Values estimated by a neural network for materials that may not exist

Mg4ZrNb18Ga4Cu7Pt3 (Pmmn) was studied in ML-r2SCAN meta-GGA, where its atomic volume equals 16.5 Å³ per atom.

Within ML-optB86b-vdW, SnC2NH8Cl3 (Pm, No. 6) is found to have an atomic volume of 13.4 Å³ per atom.

Sr2LaZnPO3 (P4/nmm, No. 129) was studied in ML-r2SCAN meta-GGA, where its atomic volume equals 18.0 Å³ per atom.

Within ML-r2SCAN+rVV10, Th2SbON (I-4m2) is found to have an atomic volume of 21.0 Å³ per atom.

Within ML-r2SCAN+U, LaCu3Se4 (Pm-3n, No. 223) is found to have an atomic volume of 21.6 Å³ per atom.

FrCdRhCl6 (P312, No. 149) was studied in ML-r2SCAN+rVV10, where its atomic volume equals 31.0 Å³ per atom.

Li4CoF7 (P1, No. 1) was studied in ML-r2SCAN+U, where its atomic volume equals 10.17 Å³ per atom.

Within ML-r2SCAN meta-GGA, Rh6PdCu (P4/mmm) is found to have an atomic volume of 13.6 Å³ per atom.